crystal	space group	functional	result
Au(001) on GaN(11−20) (wurtzite structure)	-	ML-r2SCAN+rVV10 with HSE06 band edges	electron barrier 1.5 eV
tetragonal Ta<sub>6</sub>InBi<sub>7</sub>O<sub>5</sub>	P4mm	ML-r2SCAN+rVV10	estimated band gap 0.0 eV